Estimates, from a fitted model

compound | ML-estimated C12 [GPa]
NaZnH3 is 15.7
SrCl1.95Br0.05 is 18.6
CS is 3.36
Tm0.8Tb0.2 is 30.4
HfZn3Au9 is 125
LiNi0.45Al0.05Mn0.5O1.6S0.4 is 64
SnTi3 is 82
Rb2BaHfCd2F12 is 31.4